| formula | symmetry | system | theory | remark | result |
|---|---|---|---|---|---|
| K4FeSiTe5 | P21 | - | ML-DFT-r2SCAN | - | ΔEf -0.84 eV per atom |
| Na2LiAsSe4 | I-4 | - | ML-DFT-HSE06 | - | estimated band gap 2.07 eV |
| BaPdScSe3 | Pnma | - | ML-r2SCAN+rVV10 | - | estimated band gap 0.00 eV |
| Ti5Ru8Ge3 | Pm-3m | (100) slab | ML-DFT-r2SCAN | - | workfunction 3.64 eV |
| In in Ni at 750 K | - | - | ML-DFT-r2SCAN | - | Gibbs energy of GB segregation -0.73 eV |
| ordered Ga0.75In0.25Sb | I-42m | (102) slab | ML-DFT-r2SCAN | - | VBM depth below vacuum 4.69 eV |
| Ca8Ga3As9O26 | I-43m | - | ML-r2SCAN, quasi-harmonic to first order | - | r²SCAN orientation-averaged coefficient of linear thermal expansion at room temperature 8.2 10⁻⁶/K |
| Y3MnAl14Pt7 | P-6 | - | ML-DFT-r2SCAN | - | ħω_p 3.03 eV |
| non-crystalline Sb-As-Te-Se (29 at.% As, 28 at.% Te and 13 at.% Se, balance Sb) | - | - | ML-r2SCAN+rVV10 | a learned potential made the glass | per-atom formation energy 0.03 eV per atom |
| non-crystalline Te-Sb-Ti (19 at.% Sb and 8 at.% Ti, balance Te) | - | - | ML-r2SCAN with HSE06's shift | a learned potential made the glass; this method failed a lab check | estimated Tauc optical gap 0.60 eV |
| ordered In0.5Al0.5P | P-1 | substitutional Nb on the Al site | ML-r2SCAN with HSE06 band edges | further charges may be stable | ε(0/1-) − Ev 1.90 eV |
| AgAlSe2 | I-42d | substitutional Br on the Se site | ML-r2SCAN with HSE06 band edges | further charges may be stable | ε(1+/0) − Ev 2.28 eV |